Surrogate-model predictions

surrogate r2SCAN run on SiC, Mg(C) diffusing via V(C) in charge state -2, 4H finished: long-range migration barrier = 4.23 eV
ML-predicted r2SCAN run on Cu2O [Pn-3m], boron migration by the interstitial mechanism, cuprite, charge +3 finished: activation energy for migration = 0.9 eV
estimated DFT-HSE06 run on CdTe [F-43m], vanadium migration by the interstitial mechanism, zinc-blende, charge +2 finished: migration barrier = 1.03 eV